# A fitted model's guesses for materials that may not exist (not first-principles results)

- Pmn21 WTe2(001) on P-3m1 BaMg2As2(0001): ML-r²SCAN+rVV10 with HSE06 band edges (remark: this method failed a lab check) n-SBH 1.47 eV
- Ra2AlInO4F2 (Pmmn), Rb on Ra's site, in the growth that favours it most: ML-r²SCAN with HSE06 band edges (remark: further charges may be stable) defect formation enthalpy with the Fermi energy at midgap 0.03 eV
- C14 Laves phase ZrRu$_2$(0001) surface: ML-DFT (r2SCAN) O adsorption energy (r2SCAN) -1.93 eV
- ordered Mg$_{0.2}$Cd$_{0.8}$S (R3m, rhombohedral): ML-r²SCAN+rVV10 isotopically pure average lattice thermal conductivity at 300 K (r2SCAN, BTE) 8.1 W/m·K
- R3m InSe(0001) on Fm-3m MgSe(100): ML-r²SCAN+rVV10 (remark: this method failed a lab check) work of interfacial separation 0.27 J/m²
- CaFeBiO6 (P312): ML-r²SCAN+U m$_h$ 7.4 m_0
- monolayer MoTe2 on Pt(110): ML-r²SCAN+rVV10 ideal work of separation (unrelaxed) 1.77 J/m²
- interface of In$_{0.375}$Ga$_{0.625}$As$_{0.75}$P$_{0.25}$ with Hg$_x$Mg$_{1-x}$S (x = 0.0625), strained to GaAs (001): ML-HSE06 + spin-orbit coupling (remark: this method failed a lab check) valence band offset of In$_{0.375}$Ga$_{0.625}$As$_{0.75}$P$_{0.25}$ with respect to Hg$_{0.0625}$Mg$_{0.9375}$S 2.23 eV
- C$_8$H$_8$O$_6$Zn(100) surface (C2/c, monoclinic): ML-DFT (r2SCAN) surface formation energy 0.19 J/m²
- YInGa$_2$O$_6$ (Pmc2$_1$, orthorhombic): ML-DFT (r2SCAN) E$_{form}$ -2.47 eV atom⁻¹
- Ho2SrTe4 (Fd-3m), interstitial H: an ML model of the study of a defect (r²SCAN+rVV10, against HSE06's band edges) (remark: further charges may be stable) formation energy of the defect with the Fermi level at mid-gap, under growth conditions that favour it 1.67 eV
- BaSn$_3$Hg$_3$RhSe$_5$ (P3m1, trigonal): ML-r²SCAN+rVV10 predicted VBM–CBM gap 0.00 eV